Machine-learning estimates, not calculations

Crystal, Theory, Remark, Work of separation [J/m2]
KErTe2(11-20)/Si(111) interface, ML-estimated r²SCAN+rVV10, -, 1.27
Li(111)/SrCaGe(001) interface, ML-estimated r²SCAN+rVV10, this method failed a lab check: work of separation, 1
NbP(101)/Cu(111) interface, ML-estimated r²SCAN+rVV10, -, 2.96
rock salt-structured NbN(001) with an Au(001) overlayer, ML-estimated r²SCAN+rVV10, "this method has passed no lab check, and failed one on pairs that react", 1.95
ZrSiS(001)/HfIr3(100) interface, ML-estimated r²SCAN+rVV10, -, 2.49
ScPdSb(100)/PbSe(100) interface, ML-estimated r²SCAN+rVV10, -, 1.42
cubic La(111)/RbN3(100) interface, ML-estimated r²SCAN+rVV10, this method failed a lab check: work of separation, 0.81
AgMg(110) on TiSi(001) (FeB structure), ML-estimated r²SCAN+rVV10, "this method has passed no lab check, and failed one on pairs that react", 1.9
Bi2Ru2O7(110)/Rb2TeCl6(110) interface, ML-estimated r²SCAN+rVV10, this method failed a lab check: work of separation, 0.62
HoTl(110)/ScSi(010) interface, ML-estimated r²SCAN+rVV10, -, 1.87
MoC(11-20)/YScO3(100) interface, ML-estimated r²SCAN+rVV10, this method failed a lab check: work of separation, 1.58
MoC(10-10)/ScPt3(110) interface, ML-estimated r²SCAN+rVV10, -, 4.48
CoAl(110)/MnO(100) interface, ML-estimated r²SCAN+rVV10, this method failed a lab check: work of separation, 1.41
cubic C(111)/LuNiSb(110) interface, ML-estimated r²SCAN+rVV10, -, 3.38
ZrC(100)/NbAu2(10-11) interface, ML-estimated r²SCAN+rVV10, -, 2.56
NbIr(110)/RuB2(110) interface, ML-estimated r²SCAN+rVV10, -, 4.86
HfO2(010) [Pbca]/NaF(100) interface, ML-estimated r²SCAN+rVV10, -, 0.83
CuS(0001)/HfB2(0001) interface, ML-estimated r²SCAN+rVV10, -, 4.32
hexagonal CdS(10-10)/NaBr(100) interface, ML-estimated r²SCAN+rVV10, -, 0.3
TaB2(10-11)/Ba2BiSbO6(10-14) interface, ML-estimated r²SCAN+rVV10, this method failed a lab check: work of separation, 1.81
VTc(111)/Er(0001) interface, ML-estimated r²SCAN+rVV10, -, 3.95
YIr2(100)/Cu(110) interface, ML-estimated r²SCAN+rVV10, -, 3.42
TiRu(111)/PbSe(100) interface, ML-estimated r²SCAN+rVV10, this method failed a lab check: work of separation, 2.37
I4/m Nb5Se4(100) on P4/nmm Ta2Se(001), ML-estimated r²SCAN+rVV10, -, 0.3
C2/m As2Te3(001) on R3m Sb2TeSe2(0001), ML-estimated r²SCAN+rVV10, -, 0.28
Na2PtO2(010)/AuBr(001) interface, ML-estimated r²SCAN+rVV10, -, 0.54
InGa3N4(010) [wurtzite (11-20)]/CaHBr(001) interface, ML-estimated r²SCAN+rVV10, -, 0.54
Y2BiO2(001)/cubic LaAlO3(100) interface, ML-estimated r²SCAN+rVV10, this method failed a lab check: work of separation, 2.73
BiGaO3(001)/Sr3V2O8(01-12) interface, ML-estimated r²SCAN+rVV10, -, 0.85
Pm-3m NiAl(110) on Fm-3m Au(111), ML-estimated r²SCAN+rVV10, -, 2.82
Imm2 Cu2GeTe3(121) on Cmc21 Si2N2O(100), ML-estimated r²SCAN+rVV10, this method failed a lab check: work of separation, 1.96
TiTc(100)/PdAs2(110) interface, ML-estimated r²SCAN+rVV10, -, 3.48